Ga4TiMg2GeN8 [I-42m] was studied in ML-r2SCAN (remark: without LO-TO splitting), where its maximum zone-center phonon frequency (no LO-TO splitting) equals 748 cm⁻¹.

Ir3Fe4ZrO12 [C2221] was studied in ML-r2SCAN (remark: without LO-TO splitting), where its maximum zone-center phonon frequency (no LO-TO splitting) equals 691 cm⁻¹.

Within ML-r²SCAN+U, LiMnSO4F [P-1] (remark: without LO-TO splitting) is found to have a maximum zone-center phonon frequency (no LO-TO splitting) of 1180 cm⁻¹.

Within ML-r²SCAN+U, CoCu2TeO6 [R3] (remark: without LO-TO splitting) is found to have a maximum zone-center phonon frequency (no LO-TO splitting) of 665 cm⁻¹.

Within ML-r2SCAN, V2ZrSe4 [Cm] (remark: without LO-TO splitting) is found to have a maximum zone-center phonon frequency (no LO-TO splitting) of 274 cm⁻¹.

Within ML-r2SCAN, HgAuPm [P63/mmc] (remark: without LO-TO splitting) is found to have a maximum zone-center phonon frequency (no LO-TO splitting) of 139 cm⁻¹.

Within ML-r²SCAN+U, NiSr4O6 [R-3c] (remark: without LO-TO splitting) is found to have a maximum zone-center phonon frequency (no LO-TO splitting) of 533 cm⁻¹.

Within ML-r²SCAN+rVV10, AtBr3 [Cmc21] (remark: without LO-TO splitting) is found to have a maximum zone-center phonon frequency (no LO-TO splitting) of 202 cm⁻¹.